Machine-learned estimates follow: all values approximate what the named method would give, and none is a calculation or measurement. Some random noise has been added.

Within the estimated r2SCAN approximation, the relaxed separation energy per unit area for the Nb(110)/tugarinovite-type MoO2(010) junction incorporating 8.7 atoms of C per square nanometre (remark: not checked against measurements) takes the value 0.7 J/m2.
The estimated r2SCAN result for the relaxed separation work (lower of the values for leaving the impurity on the film or on the substrate) of Ca(111) on Al-ended Ti2AlC(0001) (211 MAX structure) with 5.2 atoms of H per square nanometre between them (remark: not checked against measurements) is 1.4 J/m².
This section concerns one Pt atom in an interstitial position immediately neighbouring the Ni_In substitutional defect in In0.5Ga0.5As, with In and Ga in alternate (001) planes (the real alloy is mostly random), whose pair binding energy (energy of the isolated neutral defects minus that of the neutral pair) in estimated HSE06 is about 0.86 eV.
Q: What is the estimated r2SCAN segregation energy (best interface site versus semiconductor bulk, negative values favour pile-up) for the Be-on-Si substitution at an interface site in the Ti3Ga/Si(111) stack (remark: an idealized interface)? A: -1.6 eV.
The defect binding energy (pair and separate parts all uncharged, positive means bound) that estimated HSE06 assigns to an extra Fe atom between lattice sites with Nb at a site normally held by Ga as its nearest neighbour in crystalline InGaZnO4, with Ga and Zn ordered in rows is -0.2 eV.
With the estimated HSE06 functional, the binding energy (separated minus paired, all defects neutral) for interstitial Sc in the first coordination shell of an interstitial W atom in SiGe works out to 0.9 eV.
The estimated HSE06 value of the binding energy of the added interstitial for Cr at an interstitial site held at the Zn3V cluster in Si (Fd-3m) (remark: all defects neutral) is 2.1 eV.
We report the estimated r2SCAN interfacial segregation energy for Li at an interstitial site at the YGe (CrB type)/Si(110) interface (remark: an idealized interface) as -0.3 eV.
The estimated HSE06 value of the binding energy for the 1NN complex of the Li_i defect with Ti on the Cd sublattice in zinc-blende CdTe (remark: all defects neutral) is 0.70 eV.
